Within ML-DFT-r2SCAN, monoclinic YZn₄Cu₅Pd₃Rh₂ in C2 is found to have a plasma frequency ωp of 3.87 eV.

Within ML-DFT-r2SCAN, the (11-21) surface of Ba2Zn2Sb2O in P63/mmc is found to have a surface energy σ of 0.61 J/m2.